Task: estimate the ML-r2SCAN result for Gd5Si3 deposited on AlGaN2 (0001).
Answer: interface energy E_int 0.18 J m⁻²

Q: What does ML-r2SCAN+rVV10 give for a Ti5Si4 (001) [P4_12_12]/Cu3Au (100) [Pm-3m] junction (remark: this method failed a lab check)?
A: The work of separation is 3.63 J m⁻².

Q: What does ML-HSE06 give for orthorhombic ordered Cs0.5Rb0.5SnI3 [Pmn2_1]?
A: The predicted Eg is 1.20 eV.

Task: estimate the ML-r2SCAN+rVV10 with HSE06 band edges result for P213 OsSi(100) on Pnnm OsAs2(010).
Answer: VBM of OsSi relative to OsAs2 0.79 eV

Q: What does an ML model of a learned potential give for a-Mg-Ga-Al-O (cation ratio Mg:Ga:Al = 49:30:21)?
A: The density is 3.37 g/cm^3.

Task: estimate the ML model of a dielectric-dependent hybrid + SOC result for the interface of PbHfO3 with KTaO3, pseudomorphic on PbSnO3(001) (remark: this method failed a lab check).
Answer: CBM of KTaO3 relative to PbHfO3 -0.55 eV

Q: What does ML-r2SCAN+rVV10 give for a-Te-Pb-Ti-O (cation ratio Te:Pb:Ti = 69:23:8) (remark: a learned potential made the glass)?
A: The ΔE_form is -1.32 eV per atom.

Task: estimate the ML-r2SCAN+rVV10 result for Tl(0001) on MgWO4(010) (wolframite structure) (remark: this method failed a lab check).
Answer: work of separation 0.40 J m⁻²